# Properties predicted by machine learning for materials that may not exist (not simulated directly)

With ML-r²SCAN with HSE06 band edges, we obtain for neodymium substituting for calcium (Nd_Ca) in Ca4MgSi2N6 (Fddd, orthorhombic) (in the growth that favours it most) (remark: further charges may be stable) a formation energy with Fermi level in mid gap of 0.12 eV.